Surrogate-model predictions

Fm$\bar{3}$m Pt(100) deposited on I4/mmm SrGa$_{4}$(112) | ML-predicted r2SCAN+rVV10 | interfacial work of separation 3.9 J/m2
Pm-3n Mo3Ga(111) on P-3m1 SnSe2(0001) | ML-predicted r2SCAN+rVV10 (remark: this method failed a lab check: work of separation) | interfacial work of separation 3.54 J/m2